1. LaNaO2 [P63/mmc]: ML-r2SCAN meta-GGA me* in the ab plane 0.68 m0
2. CuPtO3 [R-3]: ML-r2SCAN+U me* in the ab plane 4.4 m0